Estimated by a model fitted to DFT

{"formula": "wurtzite GaN", "sg": "P63mc", "case": "C at a site normally held by N adjacent to interstitial Mn", "xc": "estimated HSE06", "remark": "shallow levels aren't counted", "transition level above valence band (+1/0) [eV]": 2.27}
{"formula": "β-Ga2O3", "case": "Ga interstitial and Te substituting for O side by side", "xc": "ML-estimated HSE06", "remark": "shallow levels aren't counted", "transition level above valence band (+5/+3) [eV]": 0.85}
{"formula": "rutile GeO2", "case": "Cd at a site normally held by Ge with one P atom in place of a host O atom as its nearest neighbour", "xc": "surrogate HSE06", "remark": "shallow levels aren't counted", "transition level above valence band (-2/-3) [eV]": 3.23}
{"formula": "cubic BAs", "case": "complex of the Ti_B substitutional defect and a single Ca atom replacing B at nearest-neighbour separation", "xc": "ML-predicted HSE06", "remark": "shallow levels aren't counted", "0/-1 thermodynamic level (from VBM) [eV]": 1.53}
{"formula": "cubic Sc2O3", "case": "complex of Nb substituting for Sc and substitutional I on the O site at nearest-neighbour separation", "xc": "ML-HSE06", "remark": "shallow levels aren't counted", "position of the +2/+1 level above the VBM [eV]": 3.74}
{"formula": "wurtzite AlN", "case": "La on Al's site next to Se on N's site", "xc": "ML-predicted HSE06", "remark": "shallow levels aren't counted", "transition level above valence band (0/-1) [eV]": 5.55}
{"formula": "o-HfO2", "sg": "Pca21", "case": "nearest-neighbor pair of a Na_i interstitial and an Y_Hf substitution", "xc": "ML-HSE06", "remark": "shallow levels aren't counted", "E(+1/0) − E_VBM [eV]": 0.44}
{"formula": "wurtzite ZnO", "sg": "P63mc", "case": "Mo on Zn's site next to a vacancy of O", "xc": "ML-estimated HSE06", "remark": "shallow levels aren't counted", "energy of the +5/+4 transition above the valence band top [eV]": 0.28}